{"formula": "indium-germanium-selenium glass (11 at.% In, 61 at.% Ge and 28 at.% Se)", "xc": "ML-DFT (r2SCAN)", "remark": "a learned potential made the glass", "static k value": 24.7}